Rough figures, taken from calculations and perturbed at random

## diamond cubic Si (Fd-3m), germanium in place of one silicon atom next to substitutional nitrogen on the silicon sublattice
approximate HSE06 results
(+1/0) level measured from the valence band maximum: 0.3 eV

## corundum (Al2O3), substitutional Hf on the Al sublattice beside Ca substituting for Al
approximate HSE06 results
fixed-charge binding energy for Ca_Al(-1) + Hf_Al(+1) → Ca_Al–Hf_Al(0): 0.62 eV

## β-Ga2O3, Li substituting for Ga paired with a Sn_Ga substitution
approximate HSE06 results
Fermi-level-dependent binding energy at the host's own trapped hole's level: -0.09 eV

## quartz-type GeO2, substitutional N on the O sublattice next to a vacancy on the O site
approximate HSE06 results
remark: N_O–v_O(0) has rearranged away from the named sites
energy gain upon N_O(0) + v_O(0) → N_O–v_O(0): 1.49 eV

## HfZrO4 (Pc), nearest-neighbor pair of Y at a Hf site and Y at a Hf site, an ordered alloy
approximate HSE06 results
remark: the host may rearrange around Y_Hf–Y_Hf(+1)
E_C − ε(+1/0): 5.36 eV

## α-quartz SiO2, B on the Si site paired with B replacing a Si atom
approximate HSE06 results
remark: the host may rearrange around B_Si–B_Si(0)
binding energy (positive if they attract) (between neutral defects): 1.64 eV

## wurtzite GaN, nearest-neighbour pair of one B atom in place of a host Ga atom and Fe substituting for Ga
approximate HSE06 results
ε(0/-1) referenced to the valence band edge: 3.05 eV

## CaF2 (Fm-3m), interstitial As in charge state +3, fluorite-type
approximate r2SCAN results
remark: 3 of the search's elastic bands or relaxations gave no result, which could hide a lower path; r2SCAN's barrier changed by -0.37 eV from the smaller supercell to the larger, so it may not be converged in the cell's size; The lowest form's or the saddle's largest moves, in the smaller cell and then in HSE06, add up to over 0.8 Å, so HSE06's value is less sure
long-range migration barrier (in all three dimensions): 2.53 eV

## Y2O3, C_O–V_O complex with charge -2, bixbyite
approximate r2SCAN results
remark: At the highest saddle the closed shell isn't the lowest electronic state
migration barrier (in all three dimensions): 2.23 eV

## bulk 2H-MoS2, C on S's site next to Cl on S's site
approximate HSE06 results
depth of the +1/0 level below the CBM: 0.97 eV

## monoclinic HfO2, Sn on Hf's site next to interstitial O
approximate HSE06 results
thermodynamic 0/-2 level above the valence band: 2.05 eV

## InGaAs2, P_i carrying total charge +1, ordered zinc-blende
approximate r2SCAN results
migration barrier (within the (0 0 1) plane): 0.8 eV